ML-r2SCAN+rVV10 gives P21/m MoTe2(001) on F-43m InP(100) (remark: this method failed a lab check) a work of separation of 0.40 J/m².

ML-r2SCAN+rVV10 predicts that rhombohedral Ga7Te10(01-12) grown on hexagonal WC(10-11), coincidence cell 3 (remark: this method failed a lab check) has a work of separation of 2.07 J/m².

ML-r2SCAN+rVV10 predicts that monoclinic As2Te3(001) grown on monoclinic Ag2GeS3(001) (remark: this method failed a lab check) has a work of separation of 0.37 J/m².

ML-r2SCAN+rVV10 gives P21/m ZrS3(001) on P63/mmc InGaO3(11-20) (remark: this method failed a lab check) a work of separation of 0.44 J/m².